Machine-learning estimates, not calculations

| compound | symmetry | system | method | remark | result |
|---|---|---|---|---|---|
| zinc blende InP | F-43m, no. 216 | (Ga_{P}–Ni_{i}) defect complex | surrogate HSE06 hybrid DFT | shallow levels aren't counted | (0/-) level relative to the valence band maximum 1.01 eV |
| diamond (C) | - | (K_{C}–Cu_{i}) defect complex | estimated HSE06 hybrid DFT | - | E_bind for neutral pair from neutral constituents (> 0 is attractive) 5.21 eV |
| zinc blende AlAs | F-43m, no. 216 | (Fe_{Al}–N_{i}) defect complex | ML-estimated HSE06 hybrid DFT | shallow levels aren't counted | (0/-) level relative to the valence band maximum 1.11 eV |
| tetragonal ZrO2 | - | migration of the Ge interstitial, -2 charge state | ML-HSE06 hybrid DFT | - | migration barrier 1.15 eV |
| tetragonal rutile SnO2 | - | (Be_{Sn}–K_{Sn}) defect complex | ML-predicted HSE06 hybrid DFT | - | E_bind for Be_{Sn}⁻ + K_{Sn}⁻ → (Be_{Sn}–K_{Sn})²⁻ (> 0 is attractive) 1.94 eV |
| alpha-Al2O3 | R-3c, no. 167 | (K_{Al}–Ni_{Al}) defect complex | ML-estimated HSE06 hybrid DFT | shallow levels aren't counted | (2-/3-) level relative to the valence band maximum 3.32 eV |
| CuAu-I ordered InGaAs2 | P-4m2, no. 115 | (As_{In}–Ge_{In}) defect complex, alloy with ordered site occupancy | surrogate HSE06 hybrid DFT | shallow levels aren't counted | (3+/2+) level relative to the valence band maximum 0.04 eV |
| low quartz (SiO2) | - | (Sr_{Si}–Na_{i}) defect complex | ML-predicted HSE06 hybrid DFT | shallow levels aren't counted | (0/-) level relative to the valence band maximum 2.37 eV |
| rock salt MgO | - | migration of the Ti interstitial, +1 charge state | estimated HSE06 hybrid DFT | - | migration barrier 0.94 eV |
| HfZrO4 | Pc | As on Hf's site next to interstitial O, an ordered alloy | ML-estimated HSE06 hybrid DFT | - | E_bind for As_{Hf}⁺ + O_{i}⁰ → (As_{Hf}–O_{i})⁺ (> 0 is attractive) 0.42 eV |
| orthorhombic NiSi | - | Si-vacancy-assisted migration of Si-site Co | surrogate r2SCAN meta-GGA | - | migration barrier 1.64 eV |
| beta-Si3N4 | P63/m | Ga on N's site next to O on N's site | estimated HSE06 hybrid DFT | - | E_bind for Ga_{N}⁻ + O_{N}⁻ → (Ga_{N}–O_{N})²⁻ (> 0 is attractive) 0.67 eV |
| c-Si | - | (Te_{Si}–Y_{Si}) defect complex | estimated HSE06 hybrid DFT | - | E_bind for Te_{Si}⁺ + Y_{Si}⁻ → (Te_{Si}–Y_{Si})⁰ (> 0 is attractive) 1.17 eV |
| bixbyite In2O3 | - | (Be_{In}–C_{i}) defect complex | ML-HSE06 hybrid DFT | - | E_bind for neutral pair from neutral constituents (> 0 is attractive) 3.73 eV |
| w-AlN | - | (Li_{Al}–O_{i}) defect complex | surrogate HSE06 hybrid DFT | - | E_bind for neutral pair from neutral constituents (> 0 is attractive) 1.67 eV |
| zircon (ZrSiO4) | - | (Co_{i}–H_{i}) defect complex | estimated HSE06 hybrid DFT | - | E_bind for Fermi level in the middle of the gap (> 0 is attractive) -0.1 eV |